Surrogate-model predictions

L12 ThRh₃ (111)/orthorhombic TlAgTe (101) junction | surrogate r2SCAN+rVV10 (remark: this method failed a lab check: work of separation) | work of separation: 1.9 J/m²
tetragonal yttrium phosphate (100)/rhombohedral indium monoselenide (0001) junction | surrogate r2SCAN+rVV10 | work of separation: 0.29 J/m²
Fm-3m Al(110) on P63/mmc Hf3Al3C5(0001) | surrogate r2SCAN+rVV10 | work of separation: 2.03 J/m²
orthorhombic copper germanium telluride (121)/orthorhombic nickel germanide (001) junction | surrogate r2SCAN+rVV10 | work of separation: 1.25 J/m²
Fd-3m Si(110) on I-42d CaGeN2(110) | surrogate r2SCAN+rVV10 | work of separation: 1.99 J/m²
fcc gold (100)/NaCl-type sodium hydride (100) junction | surrogate r2SCAN+rVV10 (remark: this method failed a lab check: work of separation) | work of separation: 1.25 J/m²
tetragonal titanium diantimonide (110)/cubic ScPt₃ (111) junction | surrogate r2SCAN+rVV10 | work of separation: 3.09 J/m²
fcc platinum (100)/cubic lithium selenide (111) junction | surrogate r2SCAN+rVV10 (remark: this method failed a lab check: work of separation) | work of separation: 1.23 J/m²
bcc lithium (100)/ferroelectric orthorhombic hafnium oxide (100) junction | surrogate r2SCAN+rVV10 (remark: this method failed a lab check: work of separation) | work of separation: 1.47 J/m²
L12 NbIr₃ (100)/trigonal praseodymium(III) oxide (0001) junction | surrogate r2SCAN+rVV10 (remark: this method failed a lab check: work of separation) | work of separation: 2.11 J/m²
P2/c InTaO4(110) on I41/amd HfSiO4(101) | surrogate r2SCAN+rVV10 | work of separation: 1.37 J/m²
cubic LaRh₂ (100)/trigonal Ag₂BaS₂ (0001) junction | surrogate r2SCAN+rVV10 (remark: this method failed a lab check: work of separation) | work of separation: 2.29 J/m²
hexagonal niobium nitride (101̄0)/monoclinic Pt₃Si (111̄) junction | surrogate r2SCAN+rVV10 | work of separation: 2.02 J/m²
R-3c Ga2O3(0001) on F-43m GaSb(111)A | surrogate r2SCAN+rVV10 | work of separation: 0.76 J/m²
interface between chromium (110) and rutile-structured germanium dioxide (100) | surrogate r2SCAN+rVV10 (remark: this method failed a lab check: a work of adhesion's change between two substrates) | work of separation: 3.62 J/m²
L12 VRh₃ (111)/hexagonal scandium diboride (112̄0) junction | surrogate r2SCAN+rVV10 | work of separation: 4.45 J/m²
Fd-3m ScNi2(110) on F-43m BeS(110) | surrogate r2SCAN+rVV10 (remark: this method failed a lab check: work of separation) | work of separation: 1.81 J/m²
tetragonal K₂HgO₂ (001)/tetragonal thorium oxyselenide (001) junction | surrogate r2SCAN+rVV10 | work of separation: 0.31 J/m²
F-43m BN(110) on Fd-3m Si(110) | surrogate r2SCAN+rVV10 | work of separation: 1.34 J/m²
L12 VRh₃ (110)/rutile cobalt(II) fluoride (100) junction | surrogate r2SCAN+rVV10 (remark: this method failed a lab check: work of separation) | work of separation: 1.73 J/m²
trigonal GST (0001)/rock-salt magnesium oxide (100) junction | surrogate r2SCAN+rVV10 | work of separation: 0.28 J/m²
cubic SnF₃ (100)/rhombohedral CuRhO₂ (011̄2) junction | surrogate r2SCAN+rVV10 | work of separation: 0.69 J/m²
P63/mmc Ta2GaC(0001) on P6/mmm NdGa2(0001) | surrogate r2SCAN+rVV10 | work of separation: 3.67 J/m²
hcp osmium (101̄0)/tetragonal Na₂HgO₂ (110) junction | surrogate r2SCAN+rVV10 (remark: this method failed a lab check: work of separation) | work of separation: 2.11 J/m²
titanium disilicide (001) [Fddd]/fcc rhodium (111) junction | surrogate r2SCAN+rVV10 | work of separation: 5.53 J/m²
tetragonal titanium diantimonide (101)/cubic sodium sulfide (110) junction | surrogate r2SCAN+rVV10 (remark: this method failed a lab check: work of separation) | work of separation: 0.73 J/m²
P63mc BeO(10-10) on Pm-3m TlCl(100) | surrogate r2SCAN+rVV10 | work of separation: 0.22 J/m²
1T-PtTe₂ (0001)/TiSi2-type RuAl₂ (001) junction | surrogate r2SCAN+rVV10 (remark: this method failed a lab check: work of separation) | work of separation: 1.2 J/m²
Fd-3m SrPd2(111) on P63mc GaN(0001)A | surrogate r2SCAN+rVV10 (remark: this method failed a lab check: work of separation) | work of separation: 2.61 J/m²
perovskite Ti₃AlN (100)/fcc rhodium (100) junction | surrogate r2SCAN+rVV10 | work of separation: 5.14 J/m²
interface between lanthanum (001) and B-terminated molybdenum diboride (0001) | surrogate r2SCAN+rVV10 (remark: this method has passed no lab check, and failed one on pairs that react) | work of separation: 3.8 J/m²
fcc cobalt (100)/Ruddlesden-Popper Ca₃Ti₂O₇ (100) junction | surrogate r2SCAN+rVV10 (remark: this method failed a lab check: work of separation) | work of separation: 0.95 J/m²